Calculated results with some random noise added

According to approximate r2SCAN, Br(i)^+1 in ZnO (wurtzite) (remark: In r2SCAN a form with the displaced host atom further from the guest, or the host further rearranged, lies up to 0.2 eV below the lowest compact form) has an activation energy for migration (within the (0 0 1) plane) of 0.41 eV. At the approximate r2SCAN level, Cr interstitial with charge 0 in cubic BN (remark: At the highest saddle the closed shell isn't the lowest electronic state) shows a diffusion barrier (in all three dimensions) of 4.09 eV. According to approximate r2SCAN, interstitial S diffusion in YF3 (Pnma) (orthorhombic, charge +2) has a rate-limiting migration barrier (along [0 1 0]) of 1.27 eV. At the approximate HSE06 level, vacancy-mediated Zr_Hf (V_Hf partner) with charge -4 in monoclinic HfO2 shows an energy barrier for diffusion (excluding formation) (along [0 0 1]) of 3.16 eV. According to approximate r2SCAN, interstitially diffusing Ga, q = +1 in monoclinic ZrO2 has a migration enthalpy (along [1 0 1]) of 2.27 eV. According to approximate HSE06, Mn interstitial carrying total charge +3 in Ga2O3 (C2/m) (β-phase, unpaired electrons: 4) has an activation energy for migration (along [0 1 0]) of 0.47 eV. According to approximate r2SCAN, vacancy-assisted Zn on Ti sites (with V_Ti) in TiN (rock-salt) has a migration energy (in all three dimensions) of 4.24 eV. At the approximate r2SCAN level, vacancy-mediated Se_Te (V_Te partner) [0] in ZnTe (zinc-blende) shows a migration barrier (in all three dimensions) of 2.08 eV. At the approximate r2SCAN level, Mn on interstitial sites in the +3 charge state in SrTiO3 (tetragonal, unpaired electrons: 4) shows an activation energy for migration (in all three dimensions) of 1.06 eV. According to approximate r2SCAN, W_Rh bound to a nearest-neighbour Rh vacancy in Rh (Fm-3m) (fcc) has a migration enthalpy (in all three dimensions) of 1.62 eV. According to approximate HSE06, Mg on interstitial sites carrying total charge +2 in AlAs (F-43m) (zinc-blende) has a hopping barrier for long-range diffusion (in all three dimensions) of 0.92 eV. At the approximate r2SCAN level, mobile interstitial Pt in charge state +2 in SiC (3C) shows a long-range migration barrier (in all three dimensions) of 2.44 eV.